According to ML-HSE06, Fe1 Pt1 Rh1 Si1 (space group F4̄3m) has a predicted band gap of 0.00 eV.